Surrogate-model predictions

The N-F pair (N<sub>i</sub>–F<sub>i</sub>) in m-HfO<sub>2</sub> was studied in surrogate HSE, where its binding energy E<sub>b</sub> (energy released on pairing) for F<sub>i</sub><sup>-</sup> + N<sub>i</sub><sup>3-</sup> → (F<sub>i</sub>–N<sub>i</sub>)<sup>4-</sup> equals -0.1 eV.
As on Sc's site next to N on O's site in cubic Sc2O3 (space group Ia-3) was studied in ML-HSE, where its binding energy E<sub>b</sub> (energy released on pairing) for E<sub>F</sub> at midgap equals 2.06 eV.
The W-Ti pair (W<sub>Zr</sub>–Ti<sub>Zr</sub>) in monoclinic ZrO<sub>2</sub> was studied in surrogate HSE, where its binding energy E<sub>b</sub> (energy released on pairing) for Ti<sub>Zr</sub><sup>0</sup> + W<sub>Zr</sub><sup>0</sup> → (Ti<sub>Zr</sub>–W<sub>Zr</sub>)<sup>0</sup> equals 0.16 eV.
Within ML-HSE, Au on Si's site next to P on Si's site in 3C-SiC (space group F-43m) is found to have a binding energy E<sub>b</sub> (energy released on pairing) for Au<sub>Si</sub><sup>2-</sup> + P<sub>Si</sub><sup>+</sup> → (Au<sub>Si</sub>–P<sub>Si</sub>)<sup>-</sup> of 1.06 eV.
The Se-Mo pair (Se<sub>S</sub>–Mo<sub>W</sub>) in tungstenite (WS<sub>2</sub>) (space group P6<sub>3</sub>/mmc) was studied in surrogate HSE, where its binding energy E<sub>b</sub> (energy released on pairing) for Mo<sub>W</sub><sup>0</sup> + Se<sub>S</sub><sup>0</sup> → (Mo<sub>W</sub>–Se<sub>S</sub>)<sup>0</sup> equals -0.1 eV.
The Na-La pair (Na<sub>Sn</sub>–La<sub>Sn</sub>) in tetragonal rutile SnO<sub>2</sub> was studied in ML-predicted HSE (remark: shallow levels aren't counted), where its E(0/-) - E<sub>VBM</sub> equals 1.15 eV.
Within ML-estimated HSE, the Mn-Ga pair (Mn<sub>i</sub>–Ga<sub>O</sub>) in theta-Al<sub>2</sub>O<sub>3</sub> (remark: shallow levels aren't counted) is found to have an E(3+/2+) - E<sub>VBM</sub> of 1.87 eV.
The W-La pair (W<sub>In</sub>–La<sub>In</sub>) in InGaZnO<sub>4</sub> (space group P2/m) (an ordered alloy) was studied in ML-estimated HSE, where its binding energy E<sub>b</sub> (energy released on pairing) for neutral pair from neutral constituents equals 0.15 eV.
Within surrogate HSE, the Pd-N pair (Pd<sub>Si</sub>–N<sub>Si</sub>) in diamond cubic Si is found to have a binding energy E<sub>b</sub> (energy released on pairing) for E<sub>F</sub> at midgap of 1.55 eV.
Within estimated HSE, Sc on Mg's site next to interstitial Ni in MgO (space group Fm-3m) (remark: shallow levels aren't counted) is found to have an E(2+/+) - E<sub>VBM</sub> of 3.48 eV.
Within surrogate HSE, the Ga-Be pair (Ga<sub>i</sub>–Be<sub>i</sub>) in wurtzite GaN (space group P6<sub>3</sub>mc) (remark: shallow levels aren't counted) is found to have an E(2+/+) - E<sub>VBM</sub> of 2.59 eV.
The F-Be pair (F<sub>i</sub>–Be<sub>Si</sub>) in alpha-quartz SiO<sub>2</sub> (space group P3<sub>2</sub>21) was studied in estimated HSE, where its binding energy E<sub>b</sub> (energy released on pairing) for Be<sub>Si</sub><sup>2-</sup> + F<sub>i</sub><sup>-</sup> → (Be<sub>Si</sub>–F<sub>i</sub>)<sup>3-</sup> equals -1.7 eV.
Mo on Ga's site next to S on O's site in β-Ga2O3 (space group C2/m) was studied in ML-predicted HSE (remark: shallow levels aren't counted), where its E(2+/+) - E<sub>VBM</sub> equals 1.97 eV.
The W-Na pair (W<sub>Hf</sub>–Na<sub>Zr</sub>) in HfZrO<sub>4</sub> (space group Pc) (an ordered alloy) was studied in ML-estimated HSE (remark: shallow levels aren't counted), where its E(2+/+) - E<sub>VBM</sub> equals 0.59 eV.
Mn on Zn's site next to Sn on Zn's site in wurtzite ZnO (space group P63mc) was studied in estimated HSE, where its binding energy E<sub>b</sub> (energy released on pairing) for neutral pair from neutral constituents equals 0.29 eV.
Within ML-HSE, the N-Ga pair (N<sub>i</sub>–Ga<sub>P</sub>) in zinc-blende InP (space group F-43m) (remark: shallow levels aren't counted) is found to have an E(+/0) - E<sub>VBM</sub> of 0.68 eV.
Within ML-HSE, the N-Fe pair (N<sub>O</sub>–Fe<sub>La</sub>) in rhombohedral perovskite LaAlO<sub>3</sub> is found to have a binding energy E<sub>b</sub> (energy released on pairing) for E<sub>F</sub> at the CBM of -0.06 eV.
Within surrogate HSE, the Be-As pair (Be<sub>Zn</sub>–As<sub>Zn</sub>) in zinc-blende ZnSe (space group F-43m) is found to have a binding energy E<sub>b</sub> (energy released on pairing) for As<sub>Zn</sub><sup>-</sup> + Be<sub>Zn</sub><sup>0</sup> → (As<sub>Zn</sub>–Be<sub>Zn</sub>)<sup>-</sup> of 0.19 eV.
As-vacancy-assisted migration of As-site F in zinc-blende GaAs (space group F-43m) (q=+3) was studied in estimated r²SCAN, where its migration barrier equals 2.14 eV.
Within ML-HSE, the Y-As pair (Y<sub>Ca</sub>–As<sub>F</sub>) in fluorite CaF<sub>2</sub> is found to have a binding energy E<sub>b</sub> (energy released on pairing) for As<sub>F</sub><sup>0</sup> + Y<sub>Ca</sub><sup>+</sup> → (As<sub>F</sub>–Y<sub>Ca</sub>)<sup>+</sup> of 0.45 eV.
Within estimated HSE, the H-H pair (H<sub>i</sub>–H<sub>i</sub>) in argutite (GeO<sub>2</sub>) is found to have a binding energy E<sub>b</sub> (energy released on pairing) for E<sub>F</sub> at midgap of -0.22 eV.
The Na-C pair (Na<sub>La</sub>–C<sub>La</sub>) in hexagonal La<sub>2</sub>O<sub>3</sub> (space group P-3m1) was studied in estimated HSE, where its binding energy E<sub>b</sub> (energy released on pairing) for C<sub>La</sub><sup>3+</sup> + Na<sub>La</sub><sup>0</sup> → (C<sub>La</sub>–Na<sub>La</sub>)<sup>3+</sup> equals 0.89 eV.
F migration by the vacancy mechanism in TaN (space group P-6m2) (WC-type, on Ta's site, paired with a vacancy of Ta) was studied in ML-estimated r²SCAN, where its migration barrier equals 3.4 eV.
Within ML-estimated r²SCAN, Ta diffusing interstitially in rutile TiO<sub>2</sub> (space group P4<sub>2</sub>/mnm) (q=+2) is found to have a migration barrier of 1.88 eV.